Values estimated by a neural network for known or invented materials (not calculations):

When the (201) surface of monoclinic TaMoO (space group C2, no. 5) is calculated with ML-r2SCAN, the vacuum work function is 3.99 eV.